Machine-learning estimates, not calculations

surrogate HSE06 run on zinc-blende GaAs, In on Ga's site next to interstitial F finished: binding energy (positive if they attract) (In_Ga(0) + F_i(-1) → In_Ga–F_i(-1)) = 0.04 eV
ML-predicted DFT-HSE06 run on sapphire (Al2O3), pair made of the vanadium interstitial and the Cu interstitial (remark: shallow levels aren't counted) finished: (-/0) thermodynamic transition level below the conduction band edge = 0.69 eV
ML-predicted HSE06 run on zinc-blende ZnSe, Re_Zn-Cl_i pair (remark: shallow levels aren't counted) finished: 0/-1 charge-state transition energy above the VBM = 2.08 eV
surrogate HSE06 run on monoclinic HfO2, B on Hf's site next to interstitial Li (remark: shallow levels aren't counted) finished: location of ε(+2/+1) above the valence band edge = 0.39 eV
surrogate HSE06 run on 4H-SiC, La on Si's site next to interstitial N (remark: shallow levels aren't counted) finished: energy of the +1/0 transition below the conduction band bottom = 2.33 eV
ML-estimated HSE06 run on bixbyite Y2O3, complex of sodium in place of one yttrium atom and an O_i interstitial finished: fixed-charge binding energy for Na_Y(-1) + O_i(0) → Na_Y–O_i(-1) = 1.01 eV
ML-r2SCAN run on CaF2 (space group Fm-3m), Be migration by the vacancy mechanism, fluorite-type, on Ca's site, paired with a vacancy of Ca, charge -2 finished: energy barrier for diffusion (excluding formation) = 1.43 eV
ML-predicted r2SCAN run on Ga2O3 (space group C2/m), Cr in interstitial configuration, q = +1, β-phase finished: diffusion barrier = 0.33 eV
ML-HSE06 run on wurtzite AlN, Mg_Al-Nb_Al pair finished: binding energy (positive if they attract) (Fermi level at mid-gap) = 1.13 eV
ML-HSE06 run on quartz-type GeO2, extra Na atom between lattice sites and the H_i defect side by side (remark: shallow levels aren't counted) finished: position of the +2/0 level above the VBM = 3.62 eV
ML-r2SCAN run on zinc-blende AlAs, Ca_Al–V_Al complex in charge state -4 finished: long-range migration barrier = 2.12 eV
ML-predicted HSE06 run on MoS2, Ru interstitial, q = +1, bulk 2H finished: migration barrier = 1.26 eV
surrogate HSE06 run on Si2N2O (space group Cmc21), interstitial H next to interstitial Li finished: binding energy for H_i(-1) + Li_i(+1) → H_i–Li_i(0) = 1.7 eV
ML-estimated HSE06 run on HfZrO4 (space group Pc), interstitial Cu next to interstitial Cu, an ordered alloy finished: binding energy for E_F pinned at the host's own trapped hole's level = -0.86 eV
ML-r2SCAN run on wurtzite GaN, +3 state of interstitial Co finished: migration energy = 1.84 eV
ML-predicted r2SCAN run on BAs, Be on B moving with a neighbouring V_B [-2], zinc-blende finished: hopping barrier for long-range diffusion = 3.36 eV
ML-HSE06 run on β-Si3N4, nearest-neighbour configuration of Na at a site normally held by Si and Be occupying one Si site (remark: shallow levels aren't counted) finished: transition level above valence band (0/-1) = 1.16 eV
ML-HSE06 run on rutile SnO2 (space group P42/mnm), S-on-O substitution immediately neighbouring one Na atom in place of a host Sn atom finished: binding energy of the pair in charge state -3 = 0.67 eV
ML-estimated HSE06 run on monoclinic ZrO2 (space group P21/c), first-neighbour pair formed by a single N interstitial and one Cu atom in place of a host Zr atom (remark: shallow levels aren't counted) finished: CBM-referenced depth of ε(-2/-3) = 1.87 eV
surrogate HSE06 run on rock-salt MgO, B on Mg's site next to interstitial Li finished: energy released by the reaction B_Mg(0) + Li_i(+1) → B_Mg–Li_i(+1) = 0.81 eV
estimated HSE06 run on zinc-blende GaP, Ni on interstitial sites in charge state +2 finished: energy barrier for diffusion (excluding formation) = 0.97 eV
ML-HSE06 run on zinc-blende ZnTe, complex of a single Hf atom replacing Zn and a vacancy on the Te sublattice at nearest-neighbour separation finished: complex binding energy for total charge +2 = 0.51 eV
surrogate HSE06 run on TiO2, Ta interstitial, q = +3, anatase finished: migration barrier = 1.86 eV
ML-HSE06 run on diamond cubic Si (space group Fd-3m), single Pd atom replacing Si and interstitial Na side by side finished: binding energy when E_F lies at the conduction band's bottom = 0.78 eV
estimated HSE06 run on B4 ZnO, nearest-neighbor pair of a Fe_i interstitial and substitutional Cl on the O sublattice finished: complex binding energy with E_F at the valence band's top = -1.54 eV
ML-HSE06 run on α-quartz SiO2, hafnium at a silicon site beside arsenic at a silicon site finished: binding energy (positive if they attract) (As_Si(+1) + Hf_Si(0) → As_Si–Hf_Si(+1)) = 0.26 eV
surrogate HSE run on indium phosphide InP (space group F-43m), diffusion of interstitial vanadium, zinc-blende, charge state +2 finished: migration barrier = 1.41 eV
estimated HSE06 run on wurtzite BeO, complex of Li substituting for Be and a Se atom occupying an O site finished: charge-neutral pair binding energy = 2.31 eV
ML-HSE06 run on hexagonal La2O3, Sr at a site normally held by La paired with interstitial C at nearest-neighbour distance finished: binding energy of the complex formed via Sr_La(-1) + C_i(0) → Sr_La–C_i(-1) = 0.26 eV
ML-HSE06 run on bulk 2H-WS2, vacancy of S next to interstitial Cu (remark: shallow levels aren't counted) finished: transition level above valence band (+1/0) = 0.37 eV
estimated HSE06 run on tetragonal SrTiO3, complex of C substituting for O and Re substituting for Sr at nearest-neighbour separation finished: binding energy (positive if they attract) (between neutral defects) = 1.7 eV
surrogate r2SCAN run on Cu2O (space group Pn-3m), Bi migration by the interstitial mechanism, cuprite, charge +5 finished: energy barrier for diffusion (excluding formation) = 1.32 eV